Calculated results with some random noise added

We ran approximate HSE06 on substitutional Ti on the Hf site and an extra O atom between lattice sites on neighbouring sites in o-HfO2 (Pca21) and found that its ε(0/-2) − E_V is 2.18 eV.

When the first-neighbour pair formed by the V_Al defect and a single Si atom replacing Al in α-Al2O3 is calculated with approximate HSE06 (remark: Si_Al–v_Al(+2) can rearrange into a lower defect; the host may rearrange around Si_Al–v_Al(+2); Si_Al–v_Al can rearrange into a lower defect), the +2/+1 ionization level above the VBM is 0.46 eV.